Predictions of a model fitted to DFT for real and hypothetical materials (not simulated directly):

Pt(111) on Ni2Si(100) (Co2Si structure)
functional: ML-r2SCAN+rVV10
remark: this method failed a lab check
ideal work of separation: 3.89 J m⁻²